Within ML-HSE06, P on S's site in Ag3NbS4 (P-43m) (remark: further charges may be stable) is found to have a transition level above valence band (0/-1) of 0.95 eV.

La₃AuO₆ (Cmc2₁) was studied in ML-r²SCAN+U, where its mean electron mass equals 3.1 electron masses.

a MoIr₃ contact to c-BN(001) was studied in ML-r²SCAN, where its interface energy equals 4.55 J/m².

Within ML-r²SCAN with HSE06 band edges, a LaPd₅ contact to GaSb(001) (remark: this method failed a lab check) is found to have an electron barrier of 0.34 eV.

Within ML-r²SCAN, CaTi₄(AsO₄)₆ (R3̄) is found to have a hole mass of 12.8 m_e.

the Pnma PbBr₂(001)/I4₁/amd TbVO₄(100) interface was studied in ML-r²SCAN+rVV10 (remark: this method failed a lab check), where its work of separation equals 0.49 J/m².

Within ML-r²SCAN+rVV10 with HSE06 band edges, the Sb_Sn defect in Hf₃Sn₂Te₈ (C2/m) (remark: further charges may be stable) is found to have a transition level above valence band (+1/0) of 0.58 eV.

Cs2KWF6 (Fm-3m) was studied in ML-r²SCAN+U, where its energy of formation equals -2.97 eV per atom.